Estimated by a model fitted to DFT

We ran estimated r²SCAN+rVV10 on Na2Se (111) on KO (111) and found that its interfacial work of separation is 0.65 J/m2.

When TiGa3 (001) on PdCu3 (100) is calculated with estimated r²SCAN+rVV10, the interfacial work of separation is 3.91 J/m2.

When Si (110) on BaAu2P4 (001) is calculated with estimated r²SCAN+rVV10, the interfacial work of separation is 1.79 J/m2.

We ran estimated r²SCAN+rVV10 on AlSb (111)B on Bi4Te3 (10-14) and found that its interfacial work of separation is 0.93 J/m2.

We ran estimated r²SCAN+rVV10 on Zr5Te4 (100) on LiBr (110) (remark: this method failed a lab check: work of separation) and found that its interfacial work of separation is 0.6 J/m2.

When CuAl2 (101) on Sb (0001) is calculated with estimated r²SCAN+rVV10, the interfacial work of separation is 0.84 J/m2.

We ran estimated r²SCAN+rVV10 on YPO4 (110) on Cu2ZnSiS4 (110) and found that its interfacial work of separation is 0.7 J/m2.

We ran estimated r²SCAN+rVV10 on Co2Si (001) on HfIr3 (111) and found that its interfacial work of separation is 4.73 J/m2.

When Cu(001) on HfSi2(101) (C49 structure) is calculated with estimated r²SCAN+rVV10 (remark: this method has passed no lab check, and failed one on pairs that react), the interfacial work of separation is 2.96 J/m2.

When Pd4S (100) on Cu2SiS3 (010) is calculated with estimated r²SCAN+rVV10 (remark: this method failed a lab check: work of separation), the interfacial work of separation is 2.02 J/m2.

When ScNi2 (111) on cubic GeTe (110) is calculated with estimated r²SCAN+rVV10 (remark: this method failed a lab check: work of separation), the interfacial work of separation is 2.49 J/m2.

When Pm-3m HoHg(110) on P-3m1 Ag2F(10-10) is calculated with estimated r²SCAN+rVV10, the interfacial work of separation is 3.14 J/m2.

When Tl (0001) deposited on MoN (0001) is calculated with estimated r²SCAN+rVV10 (remark: this method has passed no lab check, and failed one on pairs that react), the interfacial work of separation is 1.34 J/m2.

We ran estimated r²SCAN+rVV10 on Gd2Ti2O7 (100) on BaS3 (001) and found that its interfacial work of separation is 0.94 J/m2.

When Ge (111) on Th2N2Te (101) is calculated with estimated r²SCAN+rVV10, the interfacial work of separation is 1.16 J/m2.

When I41/amd CaCrO4(101) on P-4m2 AlGaAs2(100) [zincblende (110)] is calculated with estimated r²SCAN+rVV10, the interfacial work of separation is 0.91 J/m2.

We ran estimated r²SCAN+rVV10 on Ni3Ge (111) on Sb2Te (0001) and found that its interfacial work of separation is 1.53 J/m2.

When Ru2Si (100) on hexagonal MoS2 (0001) is calculated with estimated r²SCAN+rVV10 (remark: this method failed a lab check: work of separation), the interfacial work of separation is 1.66 J/m2.

We ran estimated r²SCAN+rVV10 on CaO (100) on MgTe (11-20) and found that its interfacial work of separation is 0.52 J/m2.

We ran estimated r²SCAN+rVV10 on Ta3Al2C (100) on NbSe2 (0001) and found that its interfacial work of separation is 1.88 J/m2.

We ran estimated r²SCAN+rVV10 on Pm-3m TiRe(110) on I-42d CdSnAs2(101) (remark: this method failed a lab check: work of separation) and found that its interfacial work of separation is 2.77 J/m2.

When ThRh3 (100) on Cu2GeTe3 (010) is calculated with estimated r²SCAN+rVV10, the interfacial work of separation is 2.83 J/m2.

When AlNbO4 (20-1) on BaSiN2 (010) is calculated with estimated r²SCAN+rVV10, the interfacial work of separation is 0.8 J/m2.

We ran estimated r²SCAN+rVV10 on La2BiO2 (101) on PaN (100) and found that its interfacial work of separation is 1.69 J/m2.